Surrogate-model predictions

Task: estimate the ML-predicted r2SCAN+rVV10 result for Fm-3m PtIn2(110) grown on P212121 BeO2H2(001) (remark: this method failed a lab check: work of separation).
Answer: work of interfacial separation 0.43 J m-2

Task: estimate the ML-predicted r2SCAN+rVV10 result for P4/mmm MnPt(001) grown on Fm-3m CaF2(110) (remark: this method failed a lab check: work of separation).
Answer: work of interfacial separation 0.87 J m-2

Task: estimate the ML-predicted r2SCAN+rVV10 result for P-3m1 SnSe2(0001) grown on I41/amd ScPO4(100).
Answer: work of interfacial separation 0.24 J m-2

Q: What does ML-predicted r2SCAN+rVV10 give for Y-terminated aluminium diboride-structured YB2(11−21) covered by Y(0001) (remark: this method has passed no lab check, and failed one on pairs that react)?
A: The work of separation (WoS) is 1.9 J m-2.

Q: What does ML-predicted r2SCAN+rVV10 give for R-3m RbTbSe2(10-14) grown on R-3m BaTiF6(11-20)?
A: The work of interfacial separation is 0.38 J m-2.

Task: estimate the ML-predicted r2SCAN+rVV10 result for I-43m Ca4Al6O13(100) grown on R-3m Ca2PI(10-14).
Answer: work of interfacial separation 1.18 J m-2

Task: estimate the ML-predicted r2SCAN+rVV10 result for Cmcm CaPtO3(110) grown on Fm-3m Rb2TeCl6(110).
Answer: work of interfacial separation 0.98 J m-2

Q: What does ML-predicted r2SCAN+rVV10 give for P6/mmm LaCu2(10-11) grown on P-4m2 AlGaAs2(100) [zincblende (110)] (remark: this method failed a lab check: work of separation)?
A: The work of interfacial separation is 1.55 J m-2.

Q: What does ML-predicted r2SCAN+rVV10 give for Pm-3m VRh3(110) grown on Fm-3m CoSi2(110)?
A: The work of interfacial separation is 4.92 J m-2.

Q: What does ML-predicted r2SCAN+rVV10 give for I4/mcm Hf2Ge(211) grown on Fm-3m Ag(100)?
A: The work of interfacial separation is 2.46 J m-2.

Task: estimate the ML-predicted r2SCAN+rVV10 result for P-3m1 NiTe2(0001) on P63/mmc MoSe2(0001) (remark: this method failed a lab check: work of separation).
Answer: work of interfacial separation 0.34 J m-2

Q: What does ML-predicted r2SCAN+rVV10 give for I41/amd YVO4(100) grown on Fm-3m Cs2PtCl6(111)?
A: The work of interfacial separation is 0.38 J m-2.

Task: estimate the ML-predicted r2SCAN+rVV10 result for Fm-3m HfC(100) grown on C2/c GdNbO4(010) (remark: this method failed a lab check: work of separation).
Answer: work of interfacial separation 1.26 J m-2

Task: estimate the ML-predicted r2SCAN+rVV10 result for P-62m Pd2Ge(10-10) grown on P212121 Ag2GeO3(001) (remark: this method failed a lab check: work of separation).
Answer: work of interfacial separation 2.11 J m-2

Task: estimate the ML-predicted r2SCAN+rVV10 result for P63/mmc TiSe(10-10) on Pnma CaH2(100) (remark: this method failed a lab check: work of separation).
Answer: work of interfacial separation 1.78 J m-2

Task: estimate the ML-predicted r2SCAN+rVV10 result for F-43m GaAs(110) grown on R-3 ZnSnF6(01-12).
Answer: work of interfacial separation 0.55 J m-2

Task: estimate the ML-predicted r2SCAN+rVV10 result for Cmcm NbB(001) grown on Cmcm FeAl6(100).
Answer: work of interfacial separation 3.83 J m-2

Task: estimate the ML-predicted r2SCAN+rVV10 result for P-3m1 Ta2C(01-11) grown on R-3m LiRhO2(10-14) (remark: this method failed a lab check: work of separation).
Answer: work of interfacial separation 4.22 J m-2

Task: estimate the ML-predicted r2SCAN+rVV10 result for Pbcn Mo2C(010) grown on P4/mmm CoPt(101).
Answer: work of interfacial separation 4.28 J m-2

Task: estimate the ML-predicted r2SCAN+rVV10 result for B-type pentoxide-structured Ta2O5(111) covered by La(111) (remark: this method failed a lab check: a work of adhesion's change between two substrates).
Answer: work of separation (WoS) 2.04 J m-2

Q: What does ML-predicted r2SCAN+rVV10 give for tugarinovite-structured WO2(111) covered by Y(0001) (remark: this method has passed no lab check, and failed one on pairs that react)?
A: The work of separation (WoS) is 2.78 J m-2.

Task: estimate the ML-predicted r2SCAN+rVV10 result for P-6m2 WC(10-10) grown on Pmmn RuB2(100).
Answer: work of interfacial separation 4.33 J m-2

Q: What does ML-predicted r2SCAN+rVV10 give for Fm-3m Rh(111) grown on P42/mnm MgF2(100) (remark: this method failed a lab check: work of separation)?
A: The work of interfacial separation is 0.4 J m-2.

Q: What does ML-predicted r2SCAN+rVV10 give for R-3c Ni3C(11-23) on P63/m Nb3Te4(10-10)?
A: The work of interfacial separation is 1.95 J m-2.